Estimates for ideal, clean interfaces

Q: What does ML-r2SCAN+rVV10 give for Cs2S (100) with a Pd7Se4 (010) overlayer (remark: this method failed a lab check: work of separation)?
A: The ideal work of separation (W_sep) is 0.72 J m-2.

Q: What does ML-r2SCAN+rVV10 give for I4/mmm In(001) on R-3m SrCN2(01-12) (remark: this method failed a lab check: work of separation)?
A: The ideal work of separation (W_sep) is 0.44 J m-2.

Task: estimate the ML-r2SCAN+rVV10 result for Pb (100) with a Ni2Ge (100) overlayer.
Answer: ideal work of separation (W_sep) 1.69 J m-2

Q: What does ML-r2SCAN+rVV10 give for Cu2ZnGeS4 (001) with a Bi2Ru2O7 (100) overlayer (remark: this method failed a lab check: work of separation)?
A: The ideal work of separation (W_sep) is 1.34 J m-2.

Q: What does ML-r2SCAN+rVV10 give for Pt2Te3 (0001) with a FeNi3 (100) overlayer?
A: The ideal work of separation (W_sep) is 1.93 J m-2.

Task: estimate the ML-r2SCAN+rVV10 result for Pm-3m ZrRh3(111) on Pm-3m ScAl3(111).
Answer: ideal work of separation (W_sep) 4.74 J m-2

Task: estimate the ML-r2SCAN+rVV10 result for Pnma TiB(001) on P63/mmc Sm(0001).
Answer: ideal work of separation (W_sep) 3.23 J m-2

Task: estimate the ML-r2SCAN+rVV10 result for I41/a CaWO4(001) on I-42m Cu2WS4(001).
Answer: ideal work of separation (W_sep) 0.39 J m-2

Task: estimate the ML-r2SCAN+rVV10 result for PbF2 (111) with a TiC (100) overlayer (remark: this method failed a lab check: work of separation).
Answer: ideal work of separation (W_sep) 0.85 J m-2

Q: What does ML-r2SCAN+rVV10 give for Ti2N (210) with a ZrTe (10-10) overlayer?
A: The ideal work of separation (W_sep) is 1.74 J m-2.

Task: estimate the ML-r2SCAN+rVV10 result for Pm-3m TiTc(111) on Pm-3m TaIr3(100).
Answer: ideal work of separation (W_sep) 5.16 J m-2

Task: estimate the ML-r2SCAN+rVV10 result for ScCl3 (0001) with a TiSi2 (001) [Fddd] overlayer (remark: this method failed a lab check: work of separation).
Answer: ideal work of separation (W_sep) 0.33 J m-2